Machine-learning estimates, not calculations

Within ML-r2SCAN, argon migration by the interstitial mechanism in ZnO (space group P63mc) (wurtzite, charge 0) is found to have a diffusion barrier of 0.7 eV.
As(i) with charge +1 in C (diamond-cubic) was studied in surrogate r2SCAN, where its migration barrier equals 4.59 eV.
Na on Al moving with a neighbouring V_Al [-5] in Al2O3 (space group R-3c) (corundum) was studied in ML-predicted r2SCAN, where its activation energy for migration equals 2.46 eV.
Within surrogate r2SCAN, He on interstitial sites in Ir (space group Fm-3m) (fcc) is found to have a migration enthalpy of 0.39 eV.
Within estimated r2SCAN, diffusing C interstitials [-2] in GaSb (space group F-43m) (zinc-blende) is found to have a migration barrier of 0.93 eV.
Zn migration by the vacancy mechanism in ZrO2 (space group P21/c) (monoclinic, on Zr's site, paired with a vacancy of Zr, charge -6) was studied in ML-estimated r2SCAN, where its kinetic barrier to long-range diffusion equals 2.08 eV.
Ni_Hf bound to a nearest-neighbour Hf vacancy carrying total charge -2 in HfO2 (monoclinic) was studied in ML-predicted r2SCAN, where its migration barrier equals 3.21 eV.
Within ML-predicted r2SCAN, F_Se bound to a nearest-neighbour Se vacancy carrying total charge -1 in ZnSe (zinc-blende) is found to have an energy barrier for diffusion (excluding formation) of 2.35 eV.
Within ML-r2SCAN, Ni_i, q = +1 in SiC (4H) is found to have an activation energy for migration of 1.57 eV.
The 0 state of mobile interstitial Ge in Sc2O3 (bixbyite) was studied in ML-r2SCAN, where its long-range migration barrier equals 1.06 eV.
O_int carrying total charge -2 in InP (zinc-blende) was studied in surrogate r2SCAN, where its migration energy equals 1.79 eV.
Within ML-estimated HSE06, the -1 state of As_In with a neighbouring V_In in In2O3 (space group Ia-3) (bixbyite) is found to have a rate-limiting migration barrier of 2.69 eV.